Calculated results with some random noise added

crystal; space group; system; method; remark; result
monoclinic ZrO2; -; nearest-neighbour pair of Sr substituting for Zr and the Y_Zr substitutional defect; approximate HSE06; "the host may rearrange around Sr_Zr–Y_Zr(-1); the host may rearrange around Sr_Zr(0)"; fixed-charge binding energy (q = -1) 0.45 eV
monoclinic HfO2; P21/c; one Si atom in place of a host Hf atom immediately neighbouring substitutional N on the O site; approximate HSE06; some electrons of N_O–Si_Hf(-2) may be the host's own; binding energy of the complex formed via N_O(-1) + Si_Hf(-1) → N_O–Si_Hf(-2) -0.13 eV
wurtzite ZnO; -; Na substituting for Zn beside substitutional F on the O sublattice; approximate HSE06; a level of Na_Zn may be missing; stabilization energy of the pair in F_O(+1) + Na_Zn(-1) → F_O–Na_Zn(0) 0.77 eV
beta-Ga2O3; -; nearest-neighbor pair of tin at a gallium site and indium in place of one gallium atom; approximate HSE06; -; neutral complex dissociation energy 0.02 eV
cubic diamond (C); -; N_C-H_i complex; approximate HSE06; -; binding energy evaluated at the conduction band's bottom 1.48 eV
4H-SiC; P63mc; germanium replacing a silicon atom next to titanium on the silicon site; approximate HSE06; -; binding energy for Ge_Si(0) + Ti_Si(0) → Ge_Si–Ti_Si(0) 0.01 eV
zinc-blende GaAs; -; vacant Ga site as a nearest neighbour of substitutional O on the As site; approximate HSE06; v_Ga can rearrange into a lower defect; complex binding energy, O_As(+1) + v_Ga(-3) → O_As–v_Ga(-2) 2.18 eV
Hf0.5Zr0.5O2 in hafnia's polar orthorhombic form, with Hf and Zr in alternate (001) planes; -; nearest-neighbour pair of the Y-on-Zr substitution and a single Mg atom replacing Hf; approximate HSE06; "the host may rearrange around Mg_Hf–Y_Zr(0); the host may rearrange around Mg_Hf(0)"; neutral binding energy 1.13 eV